Surrogate-model predictions

Q: What does ML-predicted hybrid DFT (HSE06) give for a pair made of La on the Hf site and a vanadium interstitial in m-hafnium(IV) oxide?
A: The binding energy (positive if they attract) (La_Hf(-1) + vanadium_i(+3) → La_Hf–vanadium_i(+2)) is 0.97 eV.

Q: What does ML-predicted HSE06 give for a complex of Ti on the Si sublattice and the O-on-Si substitution at nearest-neighbour separation in 4H-SiC?
A: The binding energy (positive if they attract) (O_Si(-1) + Ti_Si(-1) → O_Si–Ti_Si(-2)) is 1.1 eV.